Crystal  Theory  Remark  Mean nearest-neighbour bond distance [Å]
glassy silicon aluminum oxynitride (Al/(Si+Al) = 0.04, N/(N+O) = 0.2)  ML-r²SCAN+rVV10  a learned potential made the glass  1.65